A machine-learned model estimated all of the following values to approximate the stated functional; they are not calculations or measurements. Some random noise has been added.

The table lists the estimated HSE06 defect-pair binding energy for the 1NN complex of Mn on the Si sublattice with one H atom in an interstitial position in silicon (remark: all defects neutral) as 2.83 eV.
Using estimated r2SCAN, we find that the interfacial work of separation for an overlayer of Sn(100) on rock salt-type ZrN(001) with F at 0.83 monolayer coverage at the buried interface (remark: not checked against measurements) is 0.2 J/m².
For reference, the estimated HSE06 association energy (energy released on pairing, with all species neutral) for the first-neighbour pair formed by an interstitial Zn atom and As occupying one C site in 3C-SiC is about -0.2 eV.
The estimated HSE06 functional places the defect-defect binding energy for a pair of adjacent defects in SiGe (F-43m) comprising substitutional Mg on the Si site and F at a site normally held by Si (remark: all defects neutral) at 1.5 eV.
System: a layer of Nb(110) on a substrate of Nb2O5(111) (B-type pentoxide structure) with 1.2e15 atoms/cm² of P sandwiched between them (remark: this method failed a lab check: a work of adhesion's change between two substrates); functional: estimated r2SCAN+rVV10; impurity-modified work of separation: 0.41 J/m2.
Turning to substitutional B at the interface that Si(001) forms with Pt3Sn (relaxed from COD 1523555) (remark: an idealized interface), the estimated r2SCAN best-site segregation energy (interface minus semiconductor interior) amounts to -0.3 eV.
Density functional theory with estimated HSE06 puts the defect binding energy (pair and separate parts all uncharged, positive means bound) for a single Bi atom replacing O next to an extra W atom between lattice sites in orthorhombic Si2N2O at 4.1 eV.
Within estimated HSE06, the binding energy (separated minus paired, all defects neutral) for Ru occupying one Sr site directly beside substitutional Ca on the Ti site in SrTiO3 (I4/mcm) comes to 2.9 eV.
Question: For the Ca(111)/B-ended CuAl2-type W2B(001) interface after the addition of Zr at an areal density of 9.7 nm^-2 (remark: not checked against measurements), what is the work of separation in estimated r2SCAN? Answer: 1.5 J/m2.
In this work, the pair binding energy for a defect pair in silicon with Zr at an interstitial site next to the Ga-on-Si substitution (remark: all defects neutral) at the estimated HSE06 level is about 1.81 eV.
Density functional theory with estimated HSE06 puts the binding energy for the Ti-on-Te substitution paired with Bi substituting for Mo at nearest-neighbour distance in monolayer MoTe2 (remark: all defects neutral) at 0.9 eV.
For the best-site segregation energy for Sb occupying one Ge site at an interface site in the Gd3Si5/Ge(111) stack (remark: an idealized interface), the estimated r2SCAN value is about -1.6 eV.
We consider Sb(0001) in contact with MnP-type NiGe(011) across an interface containing 1.2e15 atoms/cm² of Mg (remark: not checked against measurements), for which the estimated r2SCAN separation energy per unit area (after relaxation, impurity kept on the side that minimizes the energy) is 1.2 J/m2.
When Ga on the Si sublattice in the interfacial region of NbB/Si(001) (remark: an idealized interface) is treated with estimated r2SCAN, the bulk-to-interface segregation energy is -1.4 eV.
Method: estimated HSE06; property: binding energy (cost of moving the two defects far apart, all species neutral); structure: a single O interstitial directly beside Si at a site normally held by Zn in zinc-blende ZnSe; value: 4.1 eV.
The value we adopt for the estimated r2SCAN dopant segregation energy (positive if the dopant prefers the semiconductor interior to every interface site) of substitutional Be on the Si site located at the Si(111)/Hf3Si2 boundary (remark: an idealized interface) is -1.9 eV.
With exchange and correlation described by estimated r2SCAN, the work of separation (relaxed separated slabs minus the joined interface, per unit area, with the impurity on its preferred side) for scheelite-type CaMoO4(112) coated with Pb(111), with an amount of Cl equivalent to 3/4 ML at the boundary (remark: not checked against measurements) is 0.50 J/m².
